{"compound": "tetragonal NbTaZr6", "space_group": "I4/mmm, #139", "method": "ML-r²SCAN", "θ_D [K]": 233}
{"compound": "orthorhombic CrNb3Ta4", "space_group": "Fddd, #70", "method": "ML-r²SCAN", "θ_D [K]": 251}